Ac8MgZn3Pt4O20 (R3)
functional: ML-r²SCAN
m_e*: 0.83 m_e

Si2N2O(110) [Cmc2_1]/Ba2MgWO6(100) [Fm-3m] interface
functional: ML-r2SCAN+rVV10
remark: this method failed a lab check
work of interfacial separation: 2.31 J/m2

anticotunnite dilithium oxide, substitutional carbon on the oxygen site (CO)
functional: ML-HSE
remark: further charges may be stable
trap level E_t − E_v (0/-): 3.75 eV

Sr2SnO4 (distrontium stannate) (P4_2/ncm), (100) surface plane
functional: ML-r²SCAN
VBM depth below vacuum: 5.67 eV

Ge/In0.5625Al0.4375P on InP(001)
functional: ML-HSE06 with spin–orbit coupling
remark: this method failed a lab check
valence-band edge of Ge above that of In0.5625Al0.4375P: 1.18 eV

La2Er2Sn2InAl (P-4m2)
functional: ML-r2SCAN, quasi-harmonic to first order
mean linear thermal expansion coefficient at 300 K from r2SCAN: 12.3 ppm/°C

V5SiS2 (I4/mcm), (211) surface
functional: ML-r²SCAN
workfunction: 4.03 eV

Ni5Ga2 (R-3m), (10-11) surface
functional: ML-r2SCAN+rVV10
workfunction: 4.66 eV

CuAuI2 (Ibam)
functional: ML-HSEsol
electronic part of the relative permittivity (ε_el): 4.92

Sc5NiIn4 (P4/mmm)
functional: ML-r²SCAN
compression modulus: 77 GPa

Y5Sn3 on diamond(001)
functional: ML-r2SCAN with HSE06 band edges
remark: this method failed a lab check
Schottky barrier height for electrons: 4.24 eV

Hg16BaZn15Te32 (I-4)
functional: ML-HSEsol
estimated energy gap: 1.02 eV